Machine-learning estimates, not calculations

| Compound | Space group | System | Functional | Result |
|---|---|---|---|---|
| monoclinic InGaZnO₄ (IGZO) | P2/m | tin incorporated on the gallium sublattice neighboring niobium incorporated on the gallium sublattice, ordered alloy | ML-HSE | E_b (positive = bound) for neutral pair from neutral constituents -0.52 eV |
| zinc-blende CdTe | F-43m | Cu on Cd's site next to Y on Cd's site | surrogate HSE | E_b (positive = bound) for Fermi energy at the valence band edge 0.1 eV |
| diamond-cubic Ge | Fd-3m | Zn on Ge's site next to interstitial Cr | ML-HSE | E_b (positive = bound) for (Zn_Ge–Crᵢ)⁰ from Zn_Ge²⁻ + Crᵢ²⁺ 1.47 eV |
| diamond cubic Si | Fd-3m | Fe on Si's site next to interstitial vanadium (V, which isn't a vacancy) | ML-estimated HSE | E_b (positive = bound) for (Fe_Si–vanadiumᵢ)¹⁺ from Fe_Si⁰ + vanadiumᵢ¹⁺ 0.73 eV |
| zinc-blende GaP | F-43m | Be on Ga's site next to Be on Ga's site | surrogate HSE | E_b (positive = bound) for Fermi energy at mid-gap -0.4 eV |
| m-hafnium oxide | - | fluorine interstitial neighboring molybdenum incorporated on the hafnium sublattice | surrogate HSE | E_b (positive = bound) for (Mo_Hf–Fᵢ)¹⁻ from Mo_Hf⁰ + Fᵢ¹⁻ 0.07 eV |
| monoclinic zirconia | P2₁/c | lithium incorporated on the zirconium sublattice neighboring indium incorporated on the zirconium sublattice | estimated HSE | E_b (positive = bound) for (In_Zr–Li_Zr)²⁻ from In_Zr¹⁻ + Li_Zr¹⁻ 0.29 eV |
| alpha-alumina | R3̄c | chlorine interstitial neighboring lanthanum incorporated on the aluminum sublattice | ML-HSE | E_b (positive = bound) for (La_Al–Clᵢ)²⁺ from La_Al¹⁺ + Clᵢ¹⁺ 0.51 eV |